Calculated results with some random noise added

formula  symmetry  system  theory  remark  result
α-quartz silicon dioxide  -  Ge_Si-Ga_Si pair  approximate HSE06  -  binding energy (positive if they attract) (between neutral defects) -0.03 eV
4H-silicon carbide  -  Ge_Si-F_C pair  approximate HSE06  -  binding energy (positive if they attract) (F_C(0) + Ge_Si(0) → F_C–Ge_Si(0)) 0 eV
α-aluminum oxide  -  V_Al-Hf_Al pair  approximate HSE06  v_Al can rearrange into a lower defect  binding energy (positive if they attract) (between neutral defects) 7.37 eV
m-hafnia  -  In_Hf-In_Hf pair  approximate HSE06  -  binding energy (positive if they attract) (In_Hf(-1) + In_Hf(-1) → In_Hf–In_Hf(-2)) -0.33 eV
c-silicon  -  S_Si-As_Si pair  approximate HSE06  -  binding energy (positive if they attract) (As_Si(+1) + S_Si(0) + e⁻ → As_Si–S_Si(0)) 1.27 eV
monoclinic zirconium dioxide  P21/c  Si_Zr-N_O pair  approximate HSE06  -  binding energy (positive if they attract) (N_O(+2) + Si_Zr(0) → N_O–Si_Zr(+2)) 2.08 eV
wurtzite aluminum nitride  P63mc  O_N-Ge_Al pair  approximate HSE06  -  binding energy (positive if they attract) (Ge_Al(-1) + O_N(+1) → Ge_Al–O_N(0)) 2.21 eV
hexagonal gallium(III) nitride  -  N_i-C_Ga pair  approximate HSE06  -  binding energy (positive if they attract) (Fermi level at mid-gap) 2.1 eV
ordered Hf0.5Zr0.5O2  Pc  Si_Hf-Si_Hf pair, ordered alloy  approximate HSE06  -  binding energy (positive if they attract) (Si_Hf(0) + Si_Hf(+1) → Si_Hf–Si_Hf(+1)) 1.36 eV
bixbyite indium(III) oxide  Ia-3  V_In-Ga_In pair  approximate HSE06  -  binding energy (positive if they attract) (Ga_In(0) + v_In(-3) → Ga_In–v_In(-3)) -0.04 eV
monoclinic gallium(III) oxide  -  Hf_Ga-F_O pair  approximate HSE06  -  binding energy (positive if they attract) (Fermi level at the conduction band's bottom) -0.53 eV
β-silicon nitride  -  H_i-Al_Si pair  approximate HSE06  -  binding energy (positive if they attract) (between neutral defects) 3.98 eV